Machine-learning estimates for possibly hypothetical materials.

When amorphous Al0.7Nb0.3O1.8 on 4H-SiC is calculated with ML-r2SCAN with hybrid band edges (remark: a learned potential made the glass; this method failed a lab check), the electron injection barrier is 0.3 eV.
We ran ML-r2SCAN+rVV10 on TaB2 (10-11) (P6/mmm)/MgMoN2 (0001) (P63/mmc) (remark: this method failed a lab check) and found that its W_sep is 1.8 J/m².
When YIr on AlGaAs2(001) is calculated with ML-r²SCAN, the areal energy density of the interface is -0.2 J/m².
We ran ML-r²SCAN on Ag8SnSe6 (Pmn21) and found that its valence-band hole effective mass is 1.3 m0.
We ran ML-r²SCAN on a crystalline Ru3Ir gate on ZrO2, interfacial oxygen 2 nm⁻² (remark: a learned potential made the glass; this method failed a lab check) and found that its effective work function (EWF) is 4.9 eV.
When N on Te's site in BaInAlTe4 (I222) (in the growth that favours it most) is calculated with ML-r2SCAN+rVV10 with HSE06 band edges (remark: further charges may be stable), the energy of defect formation with the Fermi level at the gap centre is 3.5 eV.
When Pu5CrPd2Pt (P212121) is calculated with ML-r²SCAN, the predicted band gap is 0.0 eV.
We ran ML-r2SCAN+rVV10 on Fr2HgSe2 (Pbam) and found that its average LTC at 300 K excluding isotope scattering, from r2SCAN Boltzmann transport calculations is 0.5 W/m·K.